Wherever a method is named below, the value is a machine-learned estimate of what it would give, not a calculation or measurement. Some random noise has been added.

What does ML-r2SCAN+rVV10 give for the relaxed work of separation of Ag(111) in contact with orthorhombic perovskite-structured LaInO3(010) across an interface containing F at a coverage of 3/4 ML (remark: this method failed a lab check: a work of adhesion's change between two substrates)? 2.5 J m-2.
Density functional theory with ML-DFT-r2SCAN puts the impurity-modified work of separation for fluorite-structured NiSi2(110) covered first with 4.9 atoms/nm² of Ti and then with Au(111) (remark: not checked against measurements) at 1.92 J m-2.
Checked the ML-r2SCAN+rVV10 relaxed separation energy per unit area for Cu(001) on TiSi-terminated Mn5Si3-structured Ti5Si3(10-11) with 1.1e15 H atoms per square centimetre where the two meet (remark: this method has passed no lab check, and failed one on pairs that react) and got 2.31 J m-2.
If you need the relaxed work of separation for Ag(111) on Ta-terminated TaN(0001) (ε-TaN type) with an amount of B equivalent to 0.62 ML trapped beneath the film (remark: this method has passed no lab check, and failed one on pairs that react), ML-r2SCAN+rVV10 gives 2.2 J m-2.
The ML-r2SCAN+rVV10 value of the relaxed work of separation (impurity left on the energetically preferred surface) for In(101)/C-terminated ζ-Fe2N-structured W2C(110) with F at an areal density of 10.0 nm^-2 between film and substrate (remark: this method has passed no lab check, and failed one on pairs that react) is 1.4 J m-2.
The predicted work of separation for Cu(001) on ζ-Fe2N-structured W2C(111) with 0.38 ML of C trapped beneath the film (remark: this method has passed no lab check, and failed one on pairs that react), using ML-r2SCAN+rVV10, is 2.72 J m-2.
